* (103)-oriented Sb2Co4GeP3 surface (P4mm): ML-r2SCAN meta-GGA adsorption energy of CH3 calculated with the r²SCAN functional 0.38 eV
* (010)-oriented C16H13BrN2O3 surface (Cc): an ML model of the study of adsorption in HSE06 (starting from r2SCAN's structures) OH adsorption energy (HSE06) 1.30 eV
* La2Au15Sn2 intermetallic (R-3m), (10-11) slab: an ML model of the study of adsorption in HSE06 (starting from r2SCAN's structures) HSE06 adsorption energy of S -1.06 eV
* Fe2Pd intermetallic (C2/m), (001) slab: ML-RPBE RPBE-calculated oxygen adsorption energy ΔE_O* 0.77 eV
* La2SnZn5 (Cmcm), (132) surface: an ML model of the study of adsorption in HSE06 (starting from r2SCAN's structures) HSE06 adsorption energy of H -0.56 eV
* silver tin phosphide AgSn2P3 (Cc), (010) slab: an ML model of the study of adsorption in HSE06 (starting from r2SCAN+rVV10's structures) COOH adsorption energy (HSE06) -0.59 eV
* Mg4W6V6SGeC9 (C2/m), (131) surface: an ML model of the study of adsorption in HSE06+D4 (starting from r2SCAN's structures) ΔE_ads of C (HSE06-D4) 1.70 eV
* (100)-oriented ordered Ga0.5Al0.5As surface (Pmc2_1): an ML model of the study of adsorption in HSE06 (starting from r2SCAN's structures) HSE06 adsorption energy of H 0.72 eV
* Y2NiMg intermetallic (P2_1/m), (103) slab: ML-r2SCAN meta-GGA adsorption energy of H2O calculated with the r²SCAN functional -0.93 eV
* radium tin oxide RaSnO3 (Pnma), (121) slab: ML-r2SCAN meta-GGA r2SCAN-calculated hydrogen adsorption energy ΔE_H -0.73 eV
* GeWC2 (Cm), (010) surface: ML-r2SCAN meta-GGA r2SCAN-calculated hydrogen adsorption energy ΔE_H -1.21 eV
* iron tantalum nitride FeTaN (P4/nmm), (001) slab: ML-BEEF-vdW, on RPBE's structures energy of adsorption Ead of oxygen at the BEEF-vdW level -0.29 eV
* (001)-oriented Y4CAsS2 surface (I4/mmm): ML-RPBE RPBE-calculated oxygen adsorption energy ΔE_O* -0.79 eV
* (001)-oriented Y3GePb4S2 surface (I-4): an ML model of the study of adsorption in HSE06 (starting from r2SCAN's structures) HSE06 adsorption energy of S -0.80 eV
* Fe3Ni2Pd2 intermetallic (Cmmm), (110) slab: ML-r2SCAN meta-GGA r2SCAN-calculated hydrogen adsorption energy ΔE_H -0.55 eV
* sodium vanadium nitride Na5V4N8 (P1), (100) slab: ML-RPBE RPBE-calculated hydrogen adsorption energy ΔE_H* -0.59 eV
* (110)-oriented AlZnMgNaS4 surface (I-4): an ML model of the study of adsorption in HSE06+D4 (starting from r2SCAN's structures) ΔE_ads of H (HSE06-D4) 1.26 eV
* (210)-oriented alpha-dicobalt silicide surface: ML-r2SCAN meta-GGA r2SCAN-calculated oxygen adsorption energy ΔE_O -0.41 eV
* YPdZr (Imm2), (031) surface: an ML model of the study of adsorption in HSE06+D4 (starting from r2SCAN's structures) ΔE_ads of H (HSE06-D4) -1.25 eV
* In2Cu3 intermetallic (Cmcm), (010) slab: ML-r2SCAN meta-GGA adsorption energy of OH calculated with the r²SCAN functional -0.13 eV
* MnNi4Zn5 intermetallic (P4/mmm), (001) slab: ML-RPBE adsorption energy of H2O calculated with the RPBE functional -0.20 eV
* lithium copper telluride LiCuTe4 (Cmmm), (010) slab: ML-RPBE adsorption energy of CO calculated with the RPBE functional -0.04 eV
* scandium indium telluride Sc3In2Te (P-3m1), (11-20) slab: an ML model of the study of adsorption in HSE06+D4 (starting from r2SCAN's structures) ΔE_ads of O (HSE06-D4) -2.73 eV
* Nb3Mg intermetallic (Cmcm), (130) slab: ML-r2SCAN meta-GGA r2SCAN-calculated hydrogen adsorption energy ΔE_H -1.02 eV